Approximate values: calculated results with some random noise added.

Evaluating the solute segregation energy at the strongest trapping site for Ag in the W matrix (T = 800 K) with approximate DFT (r2SCAN) gives -1.3 eV.
The approximate DFT (r2SCAN) activation energy for diffusion for diffusion of Ti-site Mn via Ti vacancies in hcp titanium (P6<sub>3</sub>/mmc, No. 194) is about 2.7 eV.
With exchange and correlation described by approximate DFT (r2SCAN), the solute segregation energy at the strongest trapping site for Ba in the Cu matrix (T = 650 K) is about -3.09 eV.
The short answer is that the approximate DFT (r2SCAN) (+/0) thermodynamic transition level above the valence band edge for F on O's site next to a vacancy of Si in ZrSiO4 (I41/amd) (remark: F_O–v_Si(+1) can rearrange into a lower defect; the host may rearrange around F_O–v_Si(+1); F_O–v_Si can rearrange into a lower defect) is about 1.11 eV.
Our approximate DFT (r2SCAN) estimate of the E<sub>bind</sub> (energy released on pairing) for Ga<sub>Al</sub><sup>×</sup> + N<sub>i</sub>′ → (Ga<sub>Al</sub>–N<sub>i</sub>)′ for a complex of the N self-interstitial and a Ga dopant on an Al site in aluminium nitride is about -0.32 eV.
Result for N on O's site next to interstitial H in rutile GeO2 (P42/mnm), approximate hybrid DFT (HSE06) level, E<sub>bind</sub> (energy released on pairing) for neutral defects: about 2.90 eV.
The table lists the approximate HSE06 + spin-orbit coupling valence band lineup (first layer measured from the second layer) for the ZnSe–ZnSSe (Se content 75%) heterointerface on a (001) MgS substrate as -0.05 eV.
Our approximate DFT (r2SCAN) estimate of the energy of the highest saddle point for an impurity jump for diffusion of Rh-site Ti via Rh vacancies in elemental rhodium is about 0.6 eV.
For the (+/0) thermodynamic transition level below the conduction band edge of a complex of an interstitial F atom and a vacant Si site in 4H-carborundum (P6<sub>3</sub>mc, No. 186) (remark: v_Si–F_i(+1) can rearrange into a lower defect; v_Si–F_i can rearrange into a lower defect), approximate hybrid DFT (HSE06) yields 3.1 eV.
We report the approximate DFT (r2SCAN) E<sub>bind</sub> (energy released on pairing) for O<sub>N</sub><sup>•</sup> + Vac<sub>N</sub>′ → (O<sub>N</sub>–Vac<sub>N</sub>)<sup>×</sup> for a complex of a vacant N site and an O dopant on a N site in gallium mononitride as about 0.88 eV.
The table lists the approximate r²SCAN+rVV10 with HSE06 band edges conduction band lineup (top layer measured from the bottom layer) for the 2D heterostructure BiClTe/HfNCl as -0.4 eV.
Approximate hybrid DFT (HSE06) migration barrier for 3D percolation for diffusion of interstitial Pt in ordered zinc-blende Si<sub>0.5</sub>Ge<sub>0.5</sub> (F-43m, No. 216, neutral charge state): 0.63 eV.
Approximate hybrid DFT (HSE06) predicts the E<sub>bind</sub> (energy released on pairing) for neutral defects for Al on Hf's site next to Mg on Hf's site in HfZrO4 (Pc, an ordered alloy) (remark: the host may rearrange around Al_Hf–Mg_Hf(0); the host may rearrange around Mg_Hf(0)) to be 1.80 eV.
Entry for a complex of a vacant O site and a N dopant on an O site in ordered Hf<sub>0.5</sub>Zr<sub>0.5</sub>O<sub>2</sub> (Pc, No. 7, an ordered alloy) (remark: a level of N_O–v_O may be missing): approximate DFT (r2SCAN) (2−/3−) thermodynamic transition level above the valence band edge = about 4.3 eV.
Question: For a complex of a C dopant on an O site and a C dopant on an O site in β-gallium sesquioxide (C2/m, No. 12), what is the metastable (0/−) thermodynamic transition level above the valence band edge in approximate hybrid DFT (HSE06)? Answer: 2.20 eV.
For a vacancy of O next to a vacancy of O in monoclinic HfO2 (P21/c), the E<sub>bind</sub> (energy released on pairing) for Vac<sub>O</sub><sup>×</sup> + Vac<sub>O</sub><sup>•</sup> → (Vac<sub>O</sub>–Vac<sub>O</sub>)<sup>•</sup> expected from approximate PBE0 is about 0.1 eV.
For a system consisting of Zn in place of Ge or Si at the interface of Si0.5Ge0.5 on Si(110) (1.19×10¹⁴ per cm²) (remark: the alloy is an ordered stand-in), the approximate DFT (r2SCAN) energy of segregation from the silicon interior to the interface is -0.43 eV.
